Note: every value here is a machine-learned estimate of the named method's result; none was calculated or measured. Some random noise has been added.

For reference, the estimated HSE06 binding energy (cost of moving the two defects far apart, all species neutral) for a single Sc atom replacing Si next to Na on a host lattice site in Si is 2.6 eV.
Method: estimated HSE06; property: trapping energy (energy released when the neutral cluster binds one more neutral interstitial); structure: Si containing an interstitial O atom attached to the Bi4V cluster; value: 0.81 eV.
Within the estimated r2SCAN approximation, the interfacial dopant segregation energy for Ni2Ge on Ge(110) with an extra Pt atom between lattice sites at the interface (remark: an idealized interface) takes the value -2.3 eV.
Our estimated r2SCAN estimate of the segregation energy (energy change on moving the dopant from inside the semiconductor to its most stable interface site) for BeAu (relaxed from COD 1510595) on Si(111) with a single Se atom replacing Si at the interface (remark: an idealized interface) is -1.0 eV.
The binding energy (cost of moving the two defects far apart, all species neutral) that estimated HSE06 assigns to the nearest-neighbour pair of the Bi-on-N substitution and one Ag atom in an interstitial position in β-Si3N4 is -0.6 eV.
With exchange and correlation described by estimated r2SCAN, the segregation energy (negative when the best interface site is more stable than a site inside the semiconductor) for the S_i defect at the interface of Si(111) with an overlayer of Sb (remark: an idealized interface) is -2.8 eV.
For substitutional B on the Ge site and the Ta interstitial on neighbouring sites in SiGe, ordered as zinc blende (the real alloy is random), the pair binding energy (energy of the isolated neutral defects minus that of the neutral pair) at the estimated HSE06 level of theory is about 1.0 eV.
The estimated r2SCAN+rVV10 functional places the relaxed work of separation for CrB-type VB(111) covered first with 0.62 ML of C and then with Pd(111) (remark: this method has passed no lab check, and failed one on pairs that react) at 2.9 J/m².
With the estimated HSE06 functional, the pair dissociation energy (energy needed to split the neutral pair into isolated neutral defects) for B occupying one Si site next to a single As atom replacing Si in SiGe works out to 1.27 eV.
Note that the estimated HSE06 neutral-pair binding energy (positive when the pair is more stable than its separate neutral parts) for the nearest-neighbour configuration of a single Fe interstitial and H occupying one Te site in zinc-blende ZnTe is 2.21 eV.
For P occupying one In site adjacent to the B-on-Ga substitution in In0.5Ga0.5As, with In and Ga in alternate (001) planes (the real alloy is mostly random), we find the estimated HSE06 defect binding energy (pair and separate parts all uncharged, positive means bound) to be 0.26 eV.
When an overlayer of Au(111) on corundum-type Ga2O3(11-20) with an amount of Ti equivalent to 1/4 ML at the buried interface (remark: not checked against measurements) is treated with estimated r2SCAN, the impurity-modified work of separation is about 1.3 J/m².
For reference, the estimated r2SCAN bulk-to-interface transfer energy (dopant energy at the best interface site minus that in the semiconductor) for an interstitial Ti atom at the interface that Si(111) forms with CuAl (remark: an idealized interface) is -2.3 eV.
With exchange and correlation described by estimated HSE06, the pair binding energy (energy of the isolated neutral defects minus that of the neutral pair) for substitutional S on the O site as a nearest neighbour of interstitial O in rutile GeO2 is about 0.24 eV.
Based on estimated HSE06, the defect-pair binding energy for the first-neighbour pair formed by the Fe-on-Ge substitution and Cr substituting for Ge in germanium (remark: all defects neutral) is estimated at 2.0 eV.
In the estimated r2SCAN description of the O interstitial at the Si(111) face beneath a layer of Sc5Si3 (Mn5Si3 type) (remark: an idealized interface), the segregation energy (final minus initial energy as the dopant leaves the semiconductor interior for the best interface site) is -0.6 eV.
For the binding energy (energy released when two neutral defects form a neutral pair) for Fe at an interstitial site paired with Bi at a site normally held by Mg at nearest-neighbour distance in MgO (Fm-3m), the estimated HSE06 value is 2.52 eV.
